Estimates for ideal, clean interfaces

According to estimated r²SCAN+rVV10, the hexagonal Pd$_2$Si(10-10)/rhombohedral ZnSnF$_6$(01-12) interface (remark: this method failed a lab check: work of separation) has a work of separation of 0.5 J/m2.

According to estimated r²SCAN+rVV10, the rhombohedral Bi$_2$Te$_2$Se(0001)/orthorhombic NaAlF$_4$(010) interface has a work of separation of 0.2 J/m2.

According to estimated r²SCAN+rVV10, the monoclinic Al$_2$O$_3$(100)/monoclinic SrAl$_4$O$_7$(100) interface has a work of separation of 0.8 J/m2.

According to estimated r²SCAN+rVV10, Fm-3m TbTe(100) on I4/m Ba2CaWO6(001) (remark: this method failed a lab check: work of separation) has a work of separation of 1.2 J/m2.

At the estimated r²SCAN+rVV10 level, R-3m PtTe(0001) on P4/mmm FePt(001) shows a work of separation of 2.2 J/m2.

According to estimated r²SCAN+rVV10, the tetragonal SnO$_2$(101)/rhombohedral LiNbO$_3$(11-20) interface has a work of separation of 2.9 J/m2.

According to estimated r²SCAN+rVV10, the LiGaO$_2$(010)/Cd(0001) interface (remark: this method failed a lab check: a work of adhesion's change between two substrates) has a work of separation of 0.7 J/m2.

At the estimated r²SCAN+rVV10 level, Fm-3m Ir(110) on Fd-3m NdPt2(100) shows a work of separation of 4.6 J/m2.

According to estimated r²SCAN+rVV10, the Mo-ended Mo$_3$Si(110)/Ni(001) interface (remark: this method has passed no lab check, and failed one on pairs that react) has a work of separation of 4.8 J/m2.

According to estimated r²SCAN+rVV10, the tetragonal Ni$_2$B(110)/orthorhombic KO(111) interface (remark: this method failed a lab check: work of separation) has a work of separation of 0.7 J/m2.

According to estimated r²SCAN+rVV10, the orthorhombic YGe$_3$(021)/fcc Ag(110) interface has a work of separation of 1.8 J/m2.

According to estimated r²SCAN+rVV10, Pm-3m ErMg(100) on Fd-3m Si(100) (remark: this method failed a lab check: work of separation) has a work of separation of 3.9 J/m2.

At the estimated r²SCAN+rVV10 level, the L21 Co$_2$FeAl(111)/hexagonal Hf$_5$Ge$_3$(0001) interface shows a work of separation of 4.3 J/m2.

According to estimated r²SCAN+rVV10, P63/mmc Ti2GaN(0001) on P-3m1 Hf2N2S(0001) (remark: this method failed a lab check: work of separation) has a work of separation of 3.5 J/m2.

At the estimated r²SCAN+rVV10 level, the cubic Ag$_2$O(100)/trigonal ThCu$_2$P$_2$(0001) interface shows a work of separation of 1.4 J/m2.

According to estimated r²SCAN+rVV10, P63/mcm Nb5N6(10-10) on Fm-3m Cu(110) has a work of separation of 3 J/m2.

According to estimated r²SCAN+rVV10, F-43m AlP(110) on I-42d CuAlSe2(103) has a work of separation of 0.9 J/m2.

At the estimated r²SCAN+rVV10 level, the tetragonal TaTe$_4$(100)/monoclinic Y$_2$SiO$_5$(10-1) interface (remark: this method failed a lab check: work of separation) shows a work of separation of 0.4 J/m2.

At the estimated r²SCAN+rVV10 level, the tetragonal Ti$_5$Si$_4$(101)/cubic V$_3$Ge(100) interface shows a work of separation of 3.9 J/m2.

According to estimated r²SCAN+rVV10, the orthorhombic BeSiN$_2$(010)/orthorhombic BaCl$_2$(001) interface has a work of separation of 0.6 J/m2.

At the estimated r²SCAN+rVV10 level, the CrB-type TaB(001)/bcc W(110) interface shows a work of separation of 5.5 J/m2.

According to estimated r²SCAN+rVV10, the cubic SrMg(110)/rhombohedral RbTmO$_2$(10-14) interface (remark: this method failed a lab check: work of separation) has a work of separation of 0.9 J/m2.

According to estimated r²SCAN+rVV10, the hexagonal YCu$_5$(11-21)/hexagonal Ta$_2$GaC(0001) interface has a work of separation of 4 J/m2.

At the estimated r²SCAN+rVV10 level, R-3m GeSb2Te4(0001) on Cmc21 BaZnF4(110) shows a work of separation of 0.3 J/m2.